ML-r2SCAN+rVV10 with HSE06 band edges predicts that Rh(111) on a corundum-type In2O3(11−20) substrate has an electron barrier of -0.15 eV.
ML-r2SCAN+rVV10 with HSE06 band edges gives Pd(001) on a B2O3(01−11) substrate an electron barrier of 3.62 eV.
ML-r2SCAN+rVV10 with HSE06 band edges gives Tl(0001) on an YF3(001) substrate an electron barrier of 3.84 eV.
ML-r2SCAN+rVV10 with HSE06 band edges gives Rh(111) on a CaSnO3(001) substrate an electron barrier of 1.06 eV.